Approximate values: calculated results with some random noise added.

When the H-vacancy pair (Hᵢ–V(Zr)) in HfZrO₄ (Pc, no. 7, an ordered alloy) is treated with approximate HSE06, the metastable charge-state transition level (2−/3−) under the CBM is 4.15 eV.
In the approximate HSE06 description of the vacancy-P pair (V(Zr)–P(Si)) in zircon (ZrSiO₄) (remark: P_Si–v_Zr can rearrange into a lower defect), the metastable charge-state transition level (1−/2−) under the CBM is 4.59 eV.
Note on the W-N pair (W(In)–N(O)) in InGaZnO₄ (P2/m, no. 10, an ordered alloy) (remark: N_O–W_In(+7) has rearranged away from the named sites; N_O–W_In(+7) may not be converged): metastable charge-state transition level (7+/6+) under the CBM with approximate HSE06 is 2.74 eV.
When Si on Al's site next to a vacancy of O in θ-Al2O3 (C2/m) (remark: Si_Al–v_O(+3) has rearranged away from the named sites) is treated with approximate HSE06, the metastable charge-state transition level (3+/2+) under the CBM is about 2.53 eV.
Approximate HSE06 metastable charge-state transition level (7+/6+) under the CBM for C on O's site next to Hf on In's site in bixbyite In2O3 (Ia-3) (remark: C_O–Hf_In(+7) may not be converged): about 1.27 eV.
Approximate HSE06 predicts the metastable charge-state transition level (0/1−) under the CBM for interstitial F next to interstitial F in wurtzite GaN (P63mc) (remark: the host may rearrange around F_i–F_i(0)) to be 1.90 eV.
Method: approximate HSE06; property: metastable charge-state transition level (1−/2−) under the CBM; structure: the Sc-Mg pair (Sc(Ti)–Mg(Ti)) in tetragonal SrTiO₃ (remark: sensitive to the host's soft mode; the perfect host can distort, which the reference lacks; Mg_Ti–Sc_Ti(-1) has rearranged away from the named sites; the host may rearrange around Mg_Ti–Sc_Ti(-1)); value: about 2.17 eV.
The approximate HSE06 data give the metastable charge-state transition level (2+/1+) under the CBM for the vacancy-S pair (V(Si)–S(O)) in quartz (SiO₂) (P3₂21, no. 154) as 2.69 eV.
We report the approximate HSE06 metastable charge-state transition level (1−/2−) under the CBM for La on Hf's site next to La on Hf's site in monoclinic HfO2 (P21/c) as 4.53 eV.
In approximate HSE06, the metastable charge-state transition level (1+/0) under the CBM associated with the Si-F pair (Si(Ge)–F(O)) in alpha-quartz GeO₂ is 0.46 eV.
For a vacancy of As next to a vacancy of Ga in CuAu-I ordered InGaAs2 (P-4m2, an ordered alloy), the approximate HSE06 metastable charge-state transition level (1−/2−) under the CBM is 0.4 eV.
For the H-vacancy pair (Hᵢ–V(Zr)) in baddeleyite (ZrO₂), the metastable charge-state transition level (2−/3−) under the CBM expected from approximate HSE06 is about 4.0 eV.
